Q: What does ML-r²SCAN+U give for CaNdFe₂Te₆ in #1?
A: The modulus of rigidity (G) is 13.4 GPa.

Task: estimate the ML-r²SCAN+U result for ZnMn2F6 in P42/mnm.
Answer: hole effective mass 6.1 mₑ

Q: What does ML-r²SCAN+rVV10 with HSE06 band edges give for monoclinic Cu₂SiS₃ (010) with an orthorhombic niobium monoboride (001) overlayer (remark: this method failed a lab check)?
A: The barrier height Φ_Bn is 1.45 eV.

Task: estimate the ML-r²SCAN+rVV10 result for the (101) Nb₃Ge₅ surface in #121.
Answer: specific surface energy 1.71 J m⁻²

Q: What does ML-r²SCAN+rVV10 give for Ba₂PaSe₄ in #139?
A: The hole effective mass is 11.7 mₑ.

Task: estimate the ML-r2SCAN result for the crystalline MoScC₂/a-Al₂O₃ interface (remark: a learned potential made the glass; this method failed a lab check).
Answer: eWF 4.00 eV

Task: estimate the ML model of a learned potential result for amorphous As20Si4Se31Te45.
Answer: mass per unit volume 4.90 g/cc

Task: estimate the ML-r2SCAN result for the (111) surface of Pr2CdO4 in Fd-3m.
Answer: specific surface energy 1.02 J m⁻²

Task: estimate the ML-r²SCAN+rVV10 result for C:H glass (4 at.% H, density 2.424 g/cm³) (remark: a learned potential made the glass).
Answer: formation energy per atom 0.57 eV/atom

Q: What does ML-HSE06+SOC give for the In₀.₅Ga₀.₅As/Al₀.₅₆₂₅Ga₀.₄₃₇₅As₀.₆₂₅P₀.₃₇₅ interface, strained to InP (001) (remark: this method failed a lab check)?
A: The barrier height for holes going from In₀.₅Ga₀.₅As to Al₀.₅₆₂₅Ga₀.₄₃₇₅As₀.₆₂₅P₀.₃₇₅ is 0.21 eV.

Q: What does ML-r2SCAN give for europium on an AlGaN₂ (0001) substrate?
A: The interface energy E_int is 0.12 J m⁻².

Q: What does ML-r²SCAN+rVV10 give for La₃Ge₆N₁₁ in #57?
A: The K_0 is 148 GPa.